Surrogate-model predictions

Within ML-predicted r2SCAN+rVV10, cubic MgAu(100) on top of cubic InSb(100) (remark: this method failed a lab check: work of separation) is found to have an ideal work of separation of 1.5 J/m2.